Values estimated by a neural network for known or invented materials.

[ML-hybrid DFT (HSE06)] iron manganese fluoride (FeMnF6) (space group R-3, No. 148): electronic dipole polarizability = 8.8 Å³ per formula unit
[ML-r2SCAN and r2SCAN+rVV10] I1 N1 Th1 (space group P4/nmm, No. 129): electronic dipole polarizability = 11.3 Å³ per formula unit
[ML-DFT (r2SCAN)] thallium aluminum oxide (TlAlO3) (space group R-3c, No. 167): electronic dipole polarizability = 7.1 Å³ per formula unit
[ML-r2SCAN+U] strontium magnesium oxide (Sr3Mg2O5) (space group Immm, No. 71): electronic dipole polarizability = 15.7 Å³ per formula unit
[ML-hybrid DFT (HSE06)] NiFe2(SeO3)4 (space group P2/c): electronic dipole polarizability = 29.6 Å³ per formula unit
[ML-hybrid DFT (HSE06)] Ba1 O8 S1 Se1 Sn1 (space group P-3, No. 147): electronic dipole polarizability = 16.7 Å³ per formula unit
[ML-DFT (r2SCAN)] Ac3Ta2O2N5 (space group I4/mmm): electronic dipole polarizability = 30.7 Å³ per formula unit
[ML-DFT (r2SCAN)] Ag3 Ca3 P10 Sb2 Si3 (space group P-1, No. 2): electronic dipole polarizability = 76 Å³ per formula unit
[ML-hybrid DFT (HSE06)] As1 F6 Ni1 (space group P-1, No. 2): electronic dipole polarizability = 7.1 Å³ per formula unit
[ML-r2SCAN and r2SCAN+rVV10] Tl2CdGeSe4 (space group I-42m): electronic dipole polarizability = 34.8 Å³ per formula unit
[ML-r2SCAN and r2SCAN+rVV10] Ba4 Br6 O1 (space group P6_3mc, No. 186): electronic dipole polarizability = 38.3 Å³ per formula unit
[ML-hybrid DFT (HSE06)] potassium holmium beryllium fluoride (KHoBeF6) (space group P2_1/m, No. 11): electronic dipole polarizability = 7.3 Å³ per formula unit
[ML-DFT (r2SCAN)] lanthanum gallium oxide (La3Ga5O12) (space group Ia-3d, No. 230): electronic dipole polarizability = 30.0 Å³ per formula unit
[ML-hybrid DFT (HSE06)] B2 H8 Zn1 (space group C2/c, No. 15): electronic dipole polarizability = 8.4 Å³ per formula unit
[ML-r2SCAN and HSE06] ZnMnSc4Se8 (space group F-43m): electronic dipole polarizability = 52.2 Å³ per formula unit
[ML-DFT (r2SCAN)] silver bismuth hafnium sulfide (Ag2Bi2HfS6) (space group P-31m, No. 162): electronic dipole polarizability = 46.6 Å³ per formula unit
[ML-hybrid DFT (HSE06)] barium magnesium gallium chloride (BaMgGaCl7) (space group P-4m2, No. 115): electronic dipole polarizability = 24.0 Å³ per formula unit
[ML-hybrid DFT (HSE06)] C13H15NO4S (space group P-1, No. 2): electronic dipole polarizability = 26.5 Å³ per formula unit
[ML-r2SCAN+U and HSE06] thallium tungsten chloride (TlW3Cl9) (space group P-3, No. 147): electronic dipole polarizability = 41.5 Å³ per formula unit
[ML-hybrid DFT (HSE06)] rubidium iridium fluoride (Rb3IrF7) (space group P4/mbm, No. 127): electronic dipole polarizability = 12.9 Å³ per formula unit
[ML-r2SCAN and HSE06] zinc magnesium oxide (Zn5MgO6) (space group C2/m, No. 12): electronic dipole polarizability = 13.7 Å³ per formula unit
[ML-r2SCAN+U+rVV10 and HSE06] rhodium rubidium fluoride (RhRbF6) (space group P-1, No. 2): electronic dipole polarizability = 9.8 Å³ per formula unit
[ML-r2SCAN and r2SCAN+rVV10] Ba1 Ga2 S2 Te2 (space group Cccm, No. 66): electronic dipole polarizability = 32.1 Å³ per formula unit
[ML-DFT (r2SCAN)] BaKYSeS2 (space group Cmcm): electronic dipole polarizability = 22.3 Å³ per formula unit
[ML-DFT (r2SCAN)] rubidium sodium tin oxide (Rb3NaSn2O6) (space group P1, No. 1): electronic dipole polarizability = 21.2 Å³ per formula unit
[ML-DFT (r2SCAN)] Al1 Nd3 O9 W1 (space group R3m, No. 160): electronic dipole polarizability = 23.5 Å³ per formula unit
[ML-r2SCAN and r2SCAN+rVV10] silver dysprosium telluride (AgDyTe2) (space group R-3m, No. 166): electronic dipole polarizability = 20.7 Å³ per formula unit
[ML-r2SCAN and r2SCAN+rVV10] YSF (space group P3m1): electronic dipole polarizability = 6.8 Å³ per formula unit
[ML-r2SCAN and r2SCAN+rVV10] cesium potassium oxide (Cs3KO4) (space group P6_3/mmc, No. 194): electronic dipole polarizability = 18.5 Å³ per formula unit
[ML-DFT (r2SCAN)] Ge1 Mg2 N4 Si1 (space group I-4, No. 82): electronic dipole polarizability = 11.6 Å³ per formula unit
[ML-hybrid DFT (HSE06)] barium strontium telluride (Ba2SrTe3) (space group R3m, No. 160): electronic dipole polarizability = 34.2 Å³ per formula unit
[ML-r2SCAN and r2SCAN+rVV10] ZrTi2Te (space group P1): electronic dipole polarizability = 19.7 Å³ per formula unit